Values estimated by a neural network for possibly hypothetical materials (not calculations):

ML-r2SCAN run on CsPZn(0001) slab (P63/mmc) finished: ionization energy = 1.21 eV
ML-r2SCAN run on O2SnZn(100) slab (Pnnm) finished: ionization energy = 5.42 eV
ML-r2SCAN run on BaZr(BO3)2 (C2/c), (010) surface finished: ionization energy = 6.05 eV
ML-r²SCAN+rVV10 run on HfO3Sr(3-2-12) slab (R-3) finished: ionization energy = 5.35 eV
ML-r²SCAN+rVV10 run on C9H6N2O (P-1), (011) surface finished: ionization energy = 5.64 eV
ML-r2SCAN run on MoO8Pb2W(105) slab (I-4) finished: ionization energy = 6.83 eV
ML-r2SCAN run on GdS6SbSn(100) slab (Pbcm) finished: ionization energy = 6.29 eV
ML-r2SCAN run on HgMg2S4Zn(102) slab (I-42m) finished: ionization energy = 6.37 eV